Machine-learning estimates for possibly hypothetical materials

an ML model of the study of adsorption in HSE06 (starting from r2SCAN's structures) predicts that the (331) Ag3SO4 surface (#225) has a ΔE_ads(OH) at the HSE06 level of 1.42 eV. ML-DFT (r2SCAN) predicts that the (312) Cr6AlSi surface (#200) has a F adsorption energy (r2SCAN) of -1.90 eV. ML-RPBE gives the (110) LiScGeS4 surface (#91) an Ead of O using RPBE of 1.26 eV. ML-RPBE predicts that the (001) Ti2Al3Co9Mo2 surface (#25) has an Ead of Cl using RPBE of -1.46 eV. an ML model of the study of adsorption in HSE06 (starting from r2SCAN's structures) gives the (100) surface of LiCo4Ge2 (P42/mnm) a ΔE_ads(H2O) at the HSE06 level of -0.69 eV. ML-RPBE predicts that the (001) Zr2GaSi3 surface (#38) has an Ead of H using RPBE of 0.09 eV. an ML model of the study of adsorption in HSE06+D4 (starting from r2SCAN+rVV10's structures) predicts that the (510) Mn4Ti5Ga surface (#12) has a sulfur adsorption energy E_ads at the HSE06-D4 level of -3.52 eV. ML-DFT (r2SCAN) gives the (001) Nb7Pt4C4 surface (#71) a H adsorption energy (r2SCAN) of -0.39 eV. ML-DFT (r2SCAN) gives the (100) ZrMn10Fe3Ni15P6Ir3 surface (#26) an energy of adsorption of H2O (r²SCAN meta-GGA) of -0.82 eV. ML-DFT (r2SCAN) predicts that the (20-21) WCoB surface (#189) has a F adsorption energy (r2SCAN) of -1.66 eV. an ML model of the study of adsorption in HSE06+D4 (starting from r2SCAN+rVV10's structures) predicts that the (10-10) Al7TiSi16 surface (#152) has a sulfur adsorption energy E_ads at the HSE06-D4 level of -1.78 eV. ML-DFT (r2SCAN) predicts that the (11-21) RhMgSi surface (#189) has a H adsorption energy (r2SCAN) of -0.60 eV. ML-RPBE predicts that the (001) TiGeO4 surface (#88) has an Ead of H using RPBE of 0.24 eV. ML-DFT (r2SCAN) gives the (010) Te2NiZn surface (#11) a Cl adsorption energy (r2SCAN) of -0.21 eV. ML-DFT (r2SCAN) gives the (101) Hf7Ti3Pd5Pt5 surface (#123) a Cl adsorption energy (r2SCAN) of -2.70 eV. ML-BEEF-vdW, on RPBE's structures gives the (11-22) surface of YMo2Zn2C2 (P63/mmc) a H adsorption energy (BEEF-vdW) of -0.77 eV. ML-DFT (r2SCAN) gives the (11-1) surface of Fe23NiSn2O30 (Cc) a F adsorption energy (r2SCAN) of -1.37 eV. an ML model of the study of adsorption in HSE06+D4 (starting from r2SCAN's structures) predicts that the (20-1) LaRhGa2 surface (#11) has a hydrogen adsorption energy E_ads at the HSE06-D4 level of -0.52 eV. an ML model of the study of adsorption in HSE06+D4 (starting from r2SCAN's structures) gives the (0001) Sc4CSb2N surface (#164) a CO adsorption energy (HSE06+D4) of -1.90 eV. ML-RPBE gives the (130) surface of TaV2P (Cmcm) a ΔE_ads(OH) at the RPBE level of -1.75 eV. ML-RPBE gives the (013) Fe13In3 surface (#38) an Ead of N using RPBE of -0.65 eV. ML-RPBE gives the (10-12) TiAl12 surface (#176) an Ead of O using RPBE of -1.71 eV. ML-DFT (r2SCAN) gives the (100) BiSn7O16 surface (#71) an O adsorption energy (r2SCAN) of 3.14 eV. an ML model of the study of adsorption in HSE06+D4 (starting from r2SCAN's structures) predicts that the (110) BaZn2O3 surface (#71) has a sulfur adsorption energy E_ads at the HSE06-D4 level of 0.37 eV. an ML model of the study of adsorption in HSE06+D4 (starting from r2SCAN's structures) gives the (101) ScGa7N8 surface (#15) an oxygen adsorption energy E_ads at the HSE06-D4 level of 1.73 eV. ML-RPBE predicts that the (110) Ni5Se8 surface (#216) has a ΔE_ads(CO) at the RPBE level of -0.74 eV. ML-RPBE predicts that the (30-1) surface of Sc3AsS2 (C2/m) has a ΔE_ads(CO) at the RPBE level of -0.50 eV. ML-RPBE gives the (101) Y15C19 surface (#128) an Ead of O using RPBE of -2.54 eV. ML-RPBE gives the (001) Ca2La3Hf2V3Ni30 surface (#123) an Ead of H using RPBE of -0.51 eV. ML-RPBE gives the (0001) Cr2Pd2N surface (#166) an Ead of O using RPBE of 1.99 eV. ML-BEEF-vdW, on RPBE's structures gives the (301) surface of Pd5BiSe2 (I4/mmm) a H adsorption energy (BEEF-vdW) of -0.11 eV. ML-RPBE gives the (101) Ag2LaYPd4 surface (#134) a ΔE_ads(OH) at the RPBE level of -1.08 eV.